Estimates for ideal, clean interfaces

Crystal, Theory, Remark, Work per unit area to separate the interface into two free surfaces [J/m^2]
Fm-3m Li2S(111) on Fm-3m MgO(100), ML-estimated r2SCAN+rVV10, -, 0.48
Pm-3m LaZn (110)/P6/mmm ThNi2 (10-10), ML-estimated r2SCAN+rVV10, -, 3.24
C2/m Ni3Sn4 (001)/P4/mmm TaRu (111), ML-estimated r2SCAN+rVV10, -, 3.46
Fm-3m KF(100) on R-3c LaAlO3(01-12), ML-estimated r2SCAN+rVV10, -, 0.66
Cmcm BaPd(010) on P63/mmc Ti(0001), ML-estimated r2SCAN+rVV10, -, 2.05
P4/nmm PrOI (001)/F-43m InP (110), ML-estimated r2SCAN+rVV10, -, 0.23
F-43m GaAs(110) on Pnma LaGaO3(001), ML-estimated r2SCAN+rVV10, -, 1.43
Fm-3m Co2MnSi (211)/C2/c Ta6S (001), ML-estimated r2SCAN+rVV10, -, 4.51
Fm-3m Au (111)/F-43m TmNiSb (110), ML-estimated r2SCAN+rVV10, this method failed a lab check: work of separation, 2.16
Pm-3m YB6 (111)/P63/mmc Pt2B (10-10), ML-estimated r2SCAN+rVV10, -, 2.61
P63/mmc Mo2GaC (0001)/Fm-3m Ag (111), ML-estimated r2SCAN+rVV10, -, 3.22
P63/mmc Ti (10-10)/F-43m YPtSb (110), ML-estimated r2SCAN+rVV10, this method failed a lab check: work of separation, 2.93
Im-3m Li(100) on Pm-3m ThRh3(100), ML-estimated r2SCAN+rVV10, -, 3.14
P42/mnm MoO2 (100)/P3221 SiO2 (10-10), ML-estimated r2SCAN+rVV10, this method failed a lab check: work of separation, 3.2
Pm-3m LaZn (110)/Fdd2 Y3Ge5 (001), ML-estimated r2SCAN+rVV10, -, 2
I4/mmm In (001)/P213 PdGa (100), ML-estimated r2SCAN+rVV10, -, 1.69
P63/mmc Tm (0001)/R-3m NaRhO2 (10-14), ML-estimated r2SCAN+rVV10, this method failed a lab check: work of separation, 3.76
Fm-3m NiSi2 (111)/Pnnm NiSb2 (010), ML-estimated r2SCAN+rVV10, -, 1.31
Pm-3m CoAl (111)/Pm-3n V3Sb (111), ML-estimated r2SCAN+rVV10, -, 5.69
Cmcm ZrSi2 (010)/P63/mmc NbSe2 (0001), ML-estimated r2SCAN+rVV10, -, 2.21
Pnma NiGe(001) on Pmmn Cu3Ge(001), ML-estimated r2SCAN+rVV10, -, 2.29
P63/mmc Ti(0001) on Cmc21 Rb2Se3(110), ML-estimated r2SCAN+rVV10, this method failed a lab check: work of separation, 2.21
Pm-3m VIr3(100) on Im-3m W(100), ML-estimated r2SCAN+rVV10, -, 6.27
Pnma CuSbS2 (001)/P63mc ZnS (10-10), ML-estimated r2SCAN+rVV10, -, 0.6